We used a machine-learned model to estimate what the named method would give for every value below; these are not calculations or measurements. Some random noise has been added.

The segregation energy (negative when the best interface site is more stable than a site inside the semiconductor) obtained with ML-estimated r2SCAN for Au at an interstitial site located at the Ge(001)/Mo3Ge (A15) boundary (remark: an idealized interface) is -3.0 eV.
At the ML-estimated r2SCAN level, the dopant segregation energy (best interface site relative to the semiconductor interior, negative if the interface is preferred) for an extra Mo atom between lattice sites at the interface of Si(001) with an overlayer of amorphous ErLaO3 (remark: an idealized interface; a learned potential made the glass) is about -4.2 eV.
For reference, the ML-estimated HSE06 neutral-pair binding energy (positive when the pair is more stable than its separate neutral parts) for the nearest-neighbour configuration of F occupying one O site and Cu at a site normally held by Sc in bixbyite Sc2O3 is about 4.7 eV.
Entry for the La-on-Te substitution in the first coordination shell of substitutional P on the Mo site in monolayer MoTe2 (remark: all defects neutral): ML-estimated HSE06 pairwise binding energy = 2.11 eV.
The total vacancy-dopant binding energy obtained with ML-estimated HSE06 for a vacant site bordered by four Sn in substitutional positions in Si (remark: all defects neutral) is 3.20 eV.
Entry for Al(001) in contact with molybdenum disilicide-type MoSi2(001) across an interface containing Si at 1.00 monolayer coverage (remark: not checked against measurements): ML-estimated r2SCAN work of separation = 1.2 J/m2.
According to ML-estimated HSE06, the neutral-pair binding energy (positive when the pair is more stable than its separate neutral parts) for monolayer MoSe2 containing Cu substituting for Mo and one Ta atom adsorbed on the sheet as nearest neighbours equals 4.6 eV.
